Estimates for ideal, clean interfaces

P4/mmm TiAlN2(001) [rock salt (100)] on Fm-3m GdSb(100) / ML-r²SCAN+rVV10 / work of interfacial separation: 1.48 J/m²
cubic CaTe (100)/cubic RuSi (100) junction / ML-r²SCAN+rVV10 / work of interfacial separation: 1.49 J/m²
Fd-3m TiW(100) [bcc (100)] on Fm-3m ScS(100) / ML-r²SCAN+rVV10 / work of interfacial separation: 1.99 J/m²
tetragonal SrO2 (001)/tetragonal ZrO2 (100) junction / ML-r²SCAN+rVV10 / work of interfacial separation: 1.34 J/m²